Estimated by a model fitted to DFT

Q: What does ML-estimated HSE06 give for substitutional C on the N site directly beside one F atom in place of a host N atom in bulk hexagonal BN?
A: The E_B (neutral) is 2.53 eV.

Q: What does ML-HSE06 give for C on Ga's site next to interstitial F in wurtzite GaN?
A: The pair binding energy (C_Ga(+1) + F_i(+1) → C_Ga–F_i(+2)) is 1.43 eV.

Q: What does surrogate HSE06 give for a complex of an interstitial N atom and the K interstitial at nearest-neighbour separation in 4H-SiC (remark: shallow levels aren't counted)?
A: The energy of the +2/+1 transition above the valence band top is 0.47 eV.

Task: estimate the ML-predicted HSE06 result for a Pd_Si substitution beside P replacing a Si atom in silicon.
Answer: binding energy in the neutral charge state 1.14 eV